# Neural-network predictions for known or invented materials (not first-principles results)

When the (100) surface of SiTe2 (Ibam) (from the bulk band edges) is calculated with ML-r2SCAN+rVV10, the ionization energy is 5.14 eV.